Estimates for ideal, clean interfaces

Pnma NiSi(001) on P63/mmc Tm(10-11) by ML-predicted r2SCAN+rVV10 → separation work 3.75 J m-2
rutile-structured SnO2(101)/Tl(0001) interface by ML-predicted r2SCAN+rVV10 (remark: this method failed a lab check: a work of adhesion's change between two substrates) → ideal work of separation (W_sep) 1.13 J m-2
Ag(111) on WB(110) (α-MoB structure) by ML-predicted r2SCAN+rVV10 (remark: this method has passed no lab check, and failed one on pairs that react) → ideal work of separation (W_sep) 2.2 J m-2
film of α-V2C(010) on TiO2(100) [P4_2/mnm] by ML-predicted r2SCAN+rVV10 (remark: this method failed a lab check: work of separation) → separation work 2.7 J m-2
film of trigonal SrZn2P2(0001) on hexagonal CaIn2P2(0001) by ML-predicted r2SCAN+rVV10 → separation work 1.32 J m-2
Fm-3m HoAs(100) on P63mc BeO(11-20) by ML-predicted r2SCAN+rVV10 (remark: this method failed a lab check: work of separation) → separation work 0.61 J m-2
film of tetragonal CrO2(100) on rock-salt PaAs(100) by ML-predicted r2SCAN+rVV10 → separation work 2.81 J m-2
film of fcc Pt(100) on C15 NdPt2(100) by ML-predicted r2SCAN+rVV10 → separation work 4.28 J m-2
Pm-3m Ti3AlC(100) on I4/mmm Na4OI2(001) by ML-predicted r2SCAN+rVV10 (remark: this method failed a lab check: work of separation) → separation work 0.42 J m-2
film of orthorhombic RuB2(110) on orthorhombic Sr2Sn(100) by ML-predicted r2SCAN+rVV10 (remark: this method failed a lab check: work of separation) → separation work 1.44 J m-2
film of hexagonal Ti2AlC(0001) on FeB-type ZrGe(001) by ML-predicted r2SCAN+rVV10 → separation work 3.6 J m-2
film of tetragonal CuAl2(110) on cubic TiIr3(111) by ML-predicted r2SCAN+rVV10 → separation work 4.79 J m-2